crystal  symmetry  case  theory  remark  result
Hf1 Se1 Si1  P4/nmm  neutral V<sub>Hf</sub> defect, hafnium chemical potential at its upper limit  ML-r2SCAN meta-GGA  -  ΔE<sub>f</sub> 4.37 eV
Hf3As  Pnma  -  ML-r2SCAN meta-GGA  -  shear modulus μ 70 GPa
Hf5Si3  I4/mcm  Si and Hf on each other's sites, charge: 0  ML-r2SCAN meta-GGA  -  energy required to interchange two atoms on nearby lattice sites 3.93 eV
Ca3 Mg2 Ni5 O10  I4/mmm  -  ML-r2SCAN meta-GGA  -  estimated energy band gap 2.18 eV
Sm3CoGaS7  P63  S migration by the vacancy mechanism, charge: -2, path: the easiest  ML-r2SCAN+rVV10 on a learned potential's paths  -  E<sub>m</sub> 0.98 eV
Au1 Ga1 H6 Rb2  Cm  -  ML-r2SCAN meta-GGA  -  electron band mass 0.74 m₀
Cr1 Fe2 Ge1 Ni1 O9  C2/c  -  ML-r2SCAN+rVV10  -  shear modulus μ 87 GPa
Au1 La6 Se5  C2/m  -  ML-r2SCAN+rVV10  -  compression modulus 70 GPa
amorphous Al54Hf46 oxynitride with 50% N  -  -  ML-r2SCAN with HSE06's shift  a learned potential made the glass; this method failed a lab check  estimated Tauc gap energy E<sub>T</sub> 3.71 eV
(010)-oriented O8 Sn1 W2 surface  P2/c  -  ML-r2SCAN meta-GGA  -  IP 8.91 eV
Os(10-10)–ML BiOI interface  -  -  ML-r2SCAN+rVV10 with HSE06 band edges  this method failed a lab check  E<sub>c</sub> − E<sub>F</sub> at the interface -0.44 eV
amorphous Al71Ta29 oxide  -  -  ML-r2SCAN with HSE06's shift  a learned potential made the glass; this method failed a lab check  estimated Tauc gap energy E<sub>T</sub> 5.00 eV
film of cubic Laves phase PrMg<sub>2</sub>(111) on cubic RuAl(100)  -  -  ML-r2SCAN+rVV10  this method failed a lab check  interface separation energy 4.05 J m⁻²
B1 Ga1 N2  P2<sub>1</sub>  -  ML-r2SCANh  -  high-frequency dielectric constant 4.53
P4/nmm CaHBr(001) on I-42d CuInSe2(101)  -  -  ML-r2SCAN+rVV10 with HSE06 band edges  -  barrier height for holes going from CaHBr to CuInSe<sub>2</sub> -1.63 eV
F-43m BeSe(110) on P6/mmm YCo5(0001)  -  -  ML-r2SCAN+rVV10  this method failed a lab check  interface separation energy 1.90 J m⁻²
TiS<sub>2</sub>–ML phosphorene interface  -  -  ML-r2SCAN+rVV10  -  energy per unit area to separate the interface into unrelaxed slabs 0.31 J m⁻²
MnS2O6  Pbcn  (310) surface  ML-r2SCAN meta-GGA  -  IP 6.62 eV
AlTaO4  P2/c  -  ML-r2SCAN meta-GGA  -  electron band mass 1.54 m₀
β-(Al<sub>x</sub>Ga<sub>1−x</sub>)<sub>2</sub>O<sub>3</sub> (x = 0.375)/β-(In<sub>x</sub>Ga<sub>1−x</sub>)<sub>2</sub>O<sub>3</sub> (x = 0.25) on β-Ga<sub>2</sub>O<sub>3</sub>(−201)  -  -  an ML model of a dielectric-dependent hybrid with spin–orbit coupling  this method failed a lab check  barrier height for holes going from β-Al<sub>0.75</sub>Ga<sub>1.25</sub>O<sub>3</sub> to β-In<sub>0.5</sub>Ga<sub>1.5</sub>O<sub>3</sub> -0.41 eV
CrRu/amorphous HfO<sub>2</sub> interface  -  -  ML-r2SCAN meta-GGA  a learned potential made the glass  work per unit area to separate the interface without relaxation 2.57 J m⁻²
F1 La8 P3 Se4  Pmm2  -  ML-r2SCAN+rVV10  -  shear modulus μ 39.9 GPa
a-Si<sub>20</sub>Sb<sub>8</sub>Se<sub>58</sub>S<sub>14</sub> (at.%)  -  -  ML-HSE06 hybrid DFT  a learned potential made the glass  estimated electronic band gap ignoring tail states 2.58 eV
Mg1 O5 Ti2  Cmcm  substitutional vanadium impurity at the magnesium site, at the defect's most favorable μ limit  ML-r2SCAN with HSE06 band edges  further charges may be stable  energy of defect formation with the Fermi level at the gap centre -1.67 eV
C3 F1 La1 O9 Zn2  P2<sub>1</sub>/m  -  ML-r2SCAN meta-GGA  -  high-frequency dielectric constant 3.10
(130)-oriented Al1 Se1 Ta3 surface  Cmcm  -  ML-r2SCAN meta-GGA  -  E<sub>surf</sub> 1.17 J m⁻²
Ba2 H6 Mn1 S6  P2<sub>1</sub>/c  -  ML-HSE06, on the structure from r2SCAN+U  -  high-frequency dielectric constant 3.78
RbNaSnO3  C2/c  -  ML-r2SCANh  -  ε<sub>s</sub> 8.1
Cd1 Cu2 S1 Se3 Si1  Cm  -  ML-r2SCAN+rVV10  without LO-TO splitting  ω<sub>max</sub>(Γ) 470 cm^-1
Al1 Mg1 N1 O1  Pmc2<sub>1</sub>  -  ML-r2SCAN meta-GGA  -  effective mass (holes) 1.51 m₀
Mn2AlGe2  P-3m1  -  ML-r2SCAN meta-GGA  -  compression modulus 80 GPa
amorphous SiO<sub>2</sub>/HfO<sub>2</sub> interface modified by an oxide layer of 50 at.% Ba and 50 at.% Cs on a cation basis  -  -  ML-r2SCAN meta-GGA  a learned potential made the glass; this method failed a lab check; the HfO2 is largely crystalline  threshold voltage shift ΔV<sub>th</sub> -1.845 V